Surrogate-model predictions

compound & symmetry & system & functional & result \\
\hline
ZnTe & F-43m & vacancy-mediated Hf diffusion, zinc-blende, on Zn's site, paired with a vacancy of Zn, charge -1 & ML-HSE06 & migration enthalpy 1.56 eV \\
SiC & - & Cd_C–V_C pair in charge state -2, 3C & ML-estimated r2SCAN & activation energy for migration 5.01 eV \\
ZrO2 & - & Fe_Zr bound to a nearest-neighbour Zr vacancy with charge -4, tetragonal & ML-r2SCAN & energy barrier for diffusion (excluding formation) 2.57 eV \\
α-Al2O3 & - & +1 state of Ni on interstitial sites & ML-estimated r2SCAN & long-range migration barrier 2.07 eV \\
wurtzite ZnO & - & mobile interstitial Si carrying total charge +2 & estimated r2SCAN & activation energy for migration 1.03 eV \\